Surrogate-model predictions

Formula  Method  Remark  Work of separation [J/m²]
ScGe<sub>2</sub>(010) deposited on δ-NbN(100)  ML-estimated r2SCAN+rVV10  -  2.04
Tb(0001) deposited on β-W(111)  ML-estimated r2SCAN+rVV10  -  4.45
MoP<sub>2</sub>(111) deposited on Bi(0001)  ML-estimated r2SCAN+rVV10  -  0.79
Al(111) in contact with Li<sub>3</sub>PO<sub>4</sub>(010) (lithiophosphate type)  ML-estimated r2SCAN+rVV10  this method failed a lab check: a work of adhesion's change between two substrates  0.51